Estimates, from a fitted model

For each compound: ML-estimated static relative permittivity; ML-estimated compression modulus [GPa]; ML-estimated formation enthalpy [eV/atom]; ML-estimated Debye temperature [K]; ML-estimated thermal conductivity [W m⁻¹ K⁻¹]
GeRuO4: 17.7, 239, -1.5, 603, 12.3
GdNbNi2O6: 18.7, 169, -2.5, 469, 2.66
KH4BrO2 (P2_1/c): 5.8, 15.8, -1.3, 241, 1.30
Ba2Sr3Nb4O15: 56, 113, -3.2, 411, 1.29
Sr2EuTaO6: 28.7, 134, -3.4, 386, 2.79
Ca4Pr0.99Eu0.01B3O10: 10.8, 105, -3.3, 496, 2.10
YSc7Cu6O18: 23.7, 162, -2.7, 531, 3.63
Ba1.92Pr0.04Ce0.024Sm0.016MgGe2O7: 8.9, 85, -2.7, 375, 2.00
SrLa0.92Gd0.08GaO4: 21.7, 128, -3.1, 430, 2.20
Er0.97Ca0.03MnO3 (P6_3cm): 16.5, 168, -3.1, 457, 3.62
ZnAsS3: 13.7, 30.0, -0.43, 245, 1.55
RbTi2BO6: 39.5, 134, -3.0, 525, 2.56
V3In2H3O9: 13.9, 140, -2.0, 477, 4.91
TbPTeSe2: 16.1, 34.9, -1.0, 184, 1.03
Ba3GdTa3O12: 30.4, 122, -3.4, 371, 1.34
RuTaO4: 27.7, 254, -2.2, 477, 7.3